Estimates from a network trained on simulations for materials that may not exist (not calculations).

Q: What does ML-r²SCAN with HSE06's shift give for amorphous Nb64Ti24Hf12 oxide (remark: a learned potential made the glass; this method failed a lab check)?
A: The estimated optical band gap (Tauc) is 4.15 eV.

Task: estimate the ML-r²SCAN result for Mg3Au4Sn4 (Immm).
Answer: Drude plasma energy ħΩ_p 5.28 eV

Q: What does ML-r²SCAN+rVV10 with HSE06 band edges give for orthorhombic ThS2(011) on hexagonal Al5C3N(0001)?
A: The hole barrier from ThS2 into Al5C3N is -1.00 eV.

Task: estimate the ML-HSE06 result for Cr2(SeO4)3 (R-3).
Answer: enthalpy of formation -1.08 eV/atom